Estimates for ideal, clean interfaces

P-6m2 ZrTe(10-10) on Pm-3m SrTiO3(100) | ML-estimated r²SCAN+rVV10 (remark: this method failed a lab check: work of separation) | work of separation: 0.51 J/m²
cubic LiTl(110) on tetragonal Mo₅Si₃(110) | ML-estimated r²SCAN+rVV10 | work of separation: 2.15 J/m²
orthorhombic OsSb₂(101) on hexagonal MoSe₂(0001) | ML-estimated r²SCAN+rVV10 | work of separation: 0.44 J/m²
orthorhombic Ca₃SiO(100) on monoclinic MgV₂O₆(001) | ML-estimated r²SCAN+rVV10 | work of separation: 1.91 J/m²
GaSe(0001) [P-6m2] on hexagonal ScAl₃C₃(0001) | ML-estimated r²SCAN+rVV10 | work of separation: 0.85 J/m²
Pt(111) in contact with ZnTiO₃(10−14) | ML-estimated r²SCAN+rVV10 (remark: this method failed a lab check: a work of adhesion's change between two substrates) | work of separation: 1.19 J/m²
cubic LaPt₂(100) on cubic ZnTe(100) | ML-estimated r²SCAN+rVV10 (remark: this method failed a lab check: work of separation) | work of separation: 1.85 J/m²
hexagonal Be(10-10) on cubic RuGe(100) | ML-estimated r²SCAN+rVV10 (remark: this method failed a lab check: work of separation) | work of separation: 3.64 J/m²
tetragonal NbGa₃(101) on hexagonal Pr(0001) | ML-estimated r²SCAN+rVV10 | work of separation: 2.82 J/m²
cubic ErMg(111) on cubic GaP(110) | ML-estimated r²SCAN+rVV10 (remark: this method failed a lab check: work of separation) | work of separation: 2.33 J/m²
cubic YB₁₂(110) on cubic TiW(110) [bcc (110)] | ML-estimated r²SCAN+rVV10 | work of separation: 5.48 J/m²
cubic VIr₃(110) on tetragonal Si₃Ge(110) [diamond structure (100)] | ML-estimated r²SCAN+rVV10 (remark: this method failed a lab check: work of separation) | work of separation: 4.24 J/m²